CoSnSrSe4 (P4/nbm), (100) surface plane
functional: ML-r2SCAN meta-GGA
VBM depth below vacuum: 5.8 eV

MgSe(100) (Fm-3m)/BeF2(10-11) (P3_121)
functional: ML-r2SCAN+rVV10 with HSE06 band edges
valence-band offset (MgSe minus BeF2): 6.2 eV

non-crystalline 51.5B2O3–48.5HfO2 (mol%)
functional: ML-r2SCAN meta-GGA
remark: a learned potential made the glass
static dielectric constant ε_0: 8

MgS1−xTex (x = 0.6875)/ZnSe heterostructure on a (110) GaSb substrate
functional: ML-HSE06+SOC
remark: this method failed a lab check
valence-band offset (MgS0.3125Te0.6875 minus ZnSe): -0.2 eV

HfAsTe (Immm), (010) surface plane
functional: ML-r2SCAN meta-GGA
surface energy γ: 0.5 J/m2

1L ZrNCl/CuZn(110) interface
functional: ML-r2SCAN+rVV10 with HSE06 band edges
remark: this method failed a lab check
φ_Bn: 0.3 eV

Pa5Ni3B4Pt2C6 (P4mm), neutral C vacancy (V_{C}), C-rich
functional: ML-r2SCAN meta-GGA
E_form: 0.8 eV

amorphous B0.7Hf0.3O1N0.43 on monolayer WSe2
functional: ML-r2SCAN with hybrid band edges
remark: a learned potential made the glass; this method failed a lab check
conduction-band offset ΔE_c (B0.7Hf0.3O1N0.43 relative to WSe2): 1.8 eV

Ac2TaO2Te2 (C2/m)
functional: ML-r2SCAN+rVV10
hole eff. mass: 2.6 m_e

RbZnCl3 (Pnma)
functional: ML-r2SCAN+rVV10
enthalpy of formation: -1.8 eV per atom

FeMgRb2H6 (P-3m1)
functional: ML-r2SCAN meta-GGA
ε_∞: 3.2

TiSb contact on O-terminated diamond(001)
functional: ML-r2SCAN meta-GGA
specific interface energy γ_i: -4.4 J/m2

scandium (Im-3m), isolated Co solute atom
functional: ML-r2SCAN meta-GGA
solution energy referenced to the solute's elemental chemical potential: 0.3 eV

Cd2Mg7O9 (Immm)
functional: ML-r2SCAN meta-GGA
modulus of elasticity in shear: 101 GPa

La0.5Bi0.5Al0.25Sc0.75O3/NaTaO3 heterostructure on a (001) BaTiO3 substrate
functional: an ML model of a dielectric-dependent hybrid+SOC
remark: this method failed a lab check
conduction-band offset (NaTaO3 minus La0.5Bi0.5Al0.25Sc0.75O3): -0.4 eV

ZnCa2H6 (P4_2/mnm)
functional: ML-HSEsol
predicted VBM–CBM gap: 3.1 eV